Surrogate-model predictions

ML-estimated r2SCAN+rVV10 gives P-31c Ti6O(10-10) on Cmcm FeAl6(111) a work of separation per unit area of 3.79 J/m^2.
ML-estimated r2SCAN+rVV10 predicts that Fm-3m Co(111) on Pnnm Zr2Se(010) has a work of separation per unit area of 3.62 J/m^2.